Estimated by a model fitted to DFT

[surrogate DFT (r2SCAN)] 4H-SiC (P6_3mc), diffusion of silicon-site zinc via silicon vacancies, q = 0: migration barrier = 4.69 eV
[ML-predicted hybrid DFT (HSE06)] anatase TiO2 (I4_1/amd), Cr_i migration, q = +2: migration barrier = 1.14 eV
[estimated DFT (r2SCAN)] tetragonal ZrO2 (P4_2/nmc), Si_i migration, q = +2: migration barrier = 1.78 eV
[ML-predicted DFT (r2SCAN)] HfO2 (Pca21), Cd migration by the interstitial mechanism, polar orthorhombic, charge 0: migration barrier = 1.41 eV